Estimates, from a fitted model

# ML-estimated lattice thermal conductivity [W/(m K)]; ML-estimated melting point [K]
BaHgGe2Te2S4 is 0.55 982
InGe0.75Sn0.25Te3 is 0.66 846
GaCa3Sb3 is 1.3 1355
Ga3Zn2Ba10Sb11 is 0.79 1355
trigonal ZnCo2P2 [P-3m1] is 6.6 1309
YSiRh is 6.7 2021
Rh2CuNb is 10 1807
PdPtSi6 is 6.6 1174
orthorhombic strontium thiogallate (SrGa2S4) [Fddd] is 2.5 1387
RbRh2Se6 is 3.9 1100
RuGe0.54Sb2Te0.46 is 2.0 1202
BaLiYSe3 is 2.1 1619
Lu0.25Sm0.75NiSb is 3.3 1711
Fe1.71Pt0.09Ni0.96Rh0.24P is 3.3 1374
PrZn0.0095Sc0.9405Sb is 4.0 1992
PtSnZr is 11 2004